Task: estimate the ML-r²SCAN result for PbC (I41md).
Answer: estimated band gap 0.0 eV

Task: estimate the ML-r²SCAN+rVV10 result for BiP2O6F (P-1, #2).
Answer: estimated band gap 5.0 eV